A fitted model's guesses for materials that may not exist (not simulated directly).

tetragonal CaHI (001) grown on tetragonal K$_2$PdCl$_4$ (001) | ML-r2SCAN+rVV10 (remark: this method failed a lab check) | work of separation per unit area 0.1 J/m²
cubic KZnF$_3$ (100) grown on orthorhombic KAuO$_2$ (010) | ML-r2SCAN+rVV10 (remark: this method failed a lab check) | work of separation per unit area 0.8 J/m²
tetragonal InGaAs$_2$ (100) [zincblende (110)] grown on α-GaGeTe (0001) | ML-r2SCAN+rVV10 (remark: this method failed a lab check) | work of separation per unit area 0.3 J/m²
NaCl-type ErAs (100) grown on α-Ti$_3$AlC$_2$ (0001) | ML-r2SCAN+rVV10 (remark: this method failed a lab check) | work of separation per unit area 2.6 J/m²
cubic CoSi$_2$ (111) grown on rhombohedral HgIn (01$\bar{1}$2) | ML-r2SCAN+rVV10 (remark: this method failed a lab check) | work of separation per unit area 1.6 J/m²
hexagonal BaAg$_5$ (11$\bar{2}$1) grown on zinc-blende BeTe (110) | ML-r2SCAN+rVV10 (remark: this method failed a lab check) | work of separation per unit area 0.7 J/m²
cubic Fe (100) grown on La$_2$OS$_2$ (001) (P4/nmm) | ML-r2SCAN+rVV10 (remark: this method failed a lab check) | work of separation per unit area 1.3 J/m²
hexagonal ZrNi$_3$ (10$\bar{1}$0) grown on CsCl-type NdZn (111) | ML-r2SCAN+rVV10 (remark: this method failed a lab check) | work of separation per unit area 3.6 J/m²